Learned estimates of DFT results for possibly hypothetical materials:

According to ML-r2SCAN+rVV10, bilayer TiCu2Se4 (remark: this method failed a lab check) has a work of adhesion (W$_{ad}$) of 0.37 J m⁻².
According to ML-DFT (r2SCAN), Au$_3$Lu on amorphous Al$_2$O$_3$ (remark: a learned potential made the glass) has a W$_{sep}$ (unrelaxed) of 1.5 J m⁻².